Surrogate-model predictions

cubic BAs (F-43m), defect pair of a B-on-As antisite defect and interstitial Na by ML-estimated HSE06 (remark: shallow levels aren't counted) => charge-state transition level (-1/0) referenced to the VBM 0.38 eV
zinc blende ZnTe, defect pair of the Zn vacancy and interstitial Mn by surrogate HSE06 (remark: shallow levels aren't counted) => charge-state transition level (-1/0) referenced to the VBM 0.87 eV
alpha-GaN, defect pair of a substitutional Mo impurity at the Ga site and a substitutional Sn impurity at the Ga site by ML-predicted HSE06 (remark: shallow levels aren't counted) => charge-state transition level (0/+1) referenced to the VBM 3.13 eV
theta-Al2O3 (C2/m), La on Al's site next to a vacancy of Al by surrogate HSE06 (remark: shallow levels aren't counted) => charge-state transition level (-1/0) referenced to the VBM 1.41 eV